Output of a DFT surrogate for materials that may not exist.

- AcPdBa (space group P-62m), (11-21) surface: ML-r²SCAN ΔE_C* (r2SCAN) 2.54 eV
- Mg$_{3}$Fe$_{2}$O$_{6}$ (space group I4/mmm, tetragonal), (001) face: ML-RPBE RPBE-calculated hydrogen adsorption energy ΔE_H* 0.07 eV
- ReBi$_{8}$Pt$_{9}$ (space group P6$_{3}$mc, hexagonal), (0001) face: ML-r²SCAN ΔE$_{ads}$(CO) at the r²SCAN level -1.51 eV
- Ni2FeO4 (space group Fd-3m), (310) surface: ML-RPBE RPBE-calculated carbon adsorption energy ΔE_C* 3.04 eV
- Rb$_{8}$H$_{3}$S (space group R$\bar{3}$m, rhombohedral), (10$\bar{1}$7) face: ML-RPBE CO adsorption energy using the revised PBE functional of Hammer, Hansen and Nørskov -0.29 eV
- AlGeBi (space group I4$_{1}$md, tetragonal), (112) face: ML-RPBE OH adsorption energy using the revised PBE functional of Hammer, Hansen and Nørskov -0.88 eV
- La4Mg3In (space group R-3m), (0001) surface: ML-BEEF-vdW, on RPBE's structures O adsorption energy (BEEF-vdW) -2.98 eV
- Y$_{2}$Ru$_{2}$Au (space group Immm, orthorhombic), (001) face: ML-r²SCAN ΔE_H* (r2SCAN) -0.67 eV
- MgCd2S3 (space group Pn-3), (111) surface: an ML model of the study of adsorption in HSE06 (starting from r2SCAN's structures) E$_{ads}$(H) from HSE06 1.11 eV
- disodium molybdate (Na$_{2}$MoO$_{4}$) (space group Pnnm, orthorhombic), (121) face: an ML model of the study of adsorption in HSE06 (starting from r2SCAN+rVV10's structures) CO adsorption energy (HSE06) -0.22 eV
- TiPd(AsO3)2 (space group R-3), (0001) surface: ML-RPBE RPBE-calculated hydrogen adsorption energy ΔE_H* 0.10 eV
- Ti2ZrC3 (space group P-3m1), (0001) surface: ML-r²SCAN ΔE_O* (r2SCAN) -1.68 eV
- NaAg5Br8 (space group Pm-3m), (100) surface: an ML model of the study of adsorption in HSE06+D4 (starting from r2SCAN+rVV10's structures) adsorption energy E$_{ads}$ of CO calculated using HSE06 with the D4 dispersion correction -0.35 eV
- Cu$_{2}$TeS$_{2}$ (space group C2/m, monoclinic), (22$\bar{1}$) face: ML-RPBE RPBE-calculated carbon adsorption energy ΔE_C* 3.83 eV
- β-silver orthovanadate, (110) face: ML-r²SCAN ΔE$_{ads}$(H$_{2}$O) at the r²SCAN level -0.71 eV
- Zn$_{10}$Ni$_{3}$Ir$_{3}$ (space group Pmm2, orthorhombic), (010) face: ML-RPBE RPBE-calculated hydrogen adsorption energy ΔE_H* -0.42 eV
- Ru$_{2}$IrO$_{6}$ (space group P321, trigonal), (11$\bar{2}$1) face: ML-r²SCAN ΔE_H* (r2SCAN) -1.38 eV
- Sr3AgIn3 (space group C2/m), (20-1) surface: ML-RPBE RPBE-calculated hydrogen adsorption energy ΔE_H* -0.18 eV
- Sc3InO6 (space group Cmce), (111) surface: an ML model of the study of adsorption in HSE06 (starting from r2SCAN's structures) OH adsorption energy (HSE06) 1.19 eV
- Zr$_{3}$Co$_{2}$Ru (space group Cmmm, orthorhombic), (001) face: ML-r²SCAN ΔE_Cl* (r2SCAN) -2.87 eV
- As$_{4}$S$_{3}$I$_{2}$ (space group Pnma, orthorhombic), (100) face: ML-r²SCAN ΔE_H* (r2SCAN) 0.74 eV
- HfIrB$_{2}$ (space group Amm2, orthorhombic), (001) face: ML-r²SCAN ΔE_H* (r2SCAN) -0.72 eV
- BaSrCuO4 (space group I4mm), (100) surface: ML-RPBE CO adsorption energy using the revised PBE functional of Hammer, Hansen and Nørskov -1.05 eV
- Mn2Ni7Ge3 (space group P-1), (010) surface: ML-r²SCAN ΔE$_{ads}$(OOH) at the r²SCAN level 3.01 eV